Predictions of a model fitted to DFT (not first-principles results)

Within ML-DFT-r2SCAN, SrZnCrH4 in #198 is found to have a static dielectric constant κ of 16.4.